Estimates from a network trained on simulations for known or invented materials (not first-principles results):

crystal; symmetry; theory; energy offset of the next same-spin conduction band [eV]
Ba₂Mn₂OS₂F₂; C2/c; ML-DFT (r2SCAN); 0.12
Sr₄NiTc₂O₁₂; R-3m; ML-r2SCAN+U; 0.04
Rb₃Zn₂CuF₉; P-3m1; ML-DFT (r2SCAN); 3.19
TlPuS₂Cl; P2₁/m; ML-r2SCAN+rVV10; 0.01
PbGd2Se4; Pnma; ML-r2SCAN+rVV10; 0.00
Ta₂Ni₁₀Po₂O₂₁; P-3c1; ML-r2SCAN+U; 0.37
Ba₄ZnNiSi₄O₁₄; P-4; ML-r2SCAN+U; 0.20
Sr₂MnCoAs₂O₈F₂; C2/c; ML-r2SCAN+U; 0.10